Estimates from a network trained on simulations:

We ran ML-r2SCAN+rVV10 on Rb2MgGeS4 (space group #70) and found that its CBM effective mass is 0.80 m₀. We ran ML-r2SCAN on a neutral vacancy on the O sublattice (V_O) in Pt3O4 (space group #227) (O-rich limit) and found that its E_f is 1.86 eV. We ran ML-r2SCAN on Y2MgZn3 (space group P-3m1) and found that its plasma energy ħω_p is 3.53 eV. We ran ML-r2SCAN on V8Si3Ge2 (space group #148) and found that its bulk resistivity at room temperature is 101 μΩ·cm. When Tb2Tc3Ga (space group #194) is calculated with ML-r2SCAN (remark: 4f levels left out), the estimated bandgap energy is 0.00 eV. When Mo2S3 on Si(111) is calculated with ML-r2SCAN, the specific interfacial energy is 0.60 J/m2. We ran ML-r2SCAN+rVV10 on Pd2SbSe3 (011) (space group #62) and found that its γ_surf is 0.61 J/m2. When Hf4Ti12Nb3GaFe4 (space group P-3m1) is calculated with ML-r2SCAN, the E_form is -0.06 eV atom⁻¹. We ran ML-r2SCAN and r2SCAN+rVV10 on K6CoSe4 (space group #186) and found that its static relative permittivity is 6.7. We ran ML-r2SCAN+rVV10 with HSE06 band edges on ZnSiO3 (010) (C2/c) on top of In2Ge2O7 (110) (C2/m) and found that its Ev(film) - Ev(substrate) is 0.27 eV. When Ag4LiPd2 (space group #1) is calculated with ML-r2SCAN, the E_form is -0.14 eV atom⁻¹. When the (211) surface of Nd3S4 (space group I-43d) is calculated with ML-r2SCAN, the workfunction is 3.02 eV. When the In0.1875Al0.3125Ga0.5Sb/In0.875Ga0.125As interface, strained to InP (001) is calculated with ML-HSE06 + spin-orbit coupling (remark: this method failed a lab check), the Ec(second layer) - Ec(first layer) is -1.03 eV. We ran ML-r2SCAN+rVV10 on Nb4Ga3Te5I3Br6 (space group Pca21) and found that its E_form is -0.77 eV atom⁻¹. When Li8InB3O10 (space group #148) is calculated with ML-r2SCAN, the compression modulus is 89 GPa. We ran ML-r2SCAN+rVV10 with HSE06 band edges on the Fe (100)–ML HfS2 interface (remark: this method failed a lab check) and found that its ΦBn is 0.37 eV.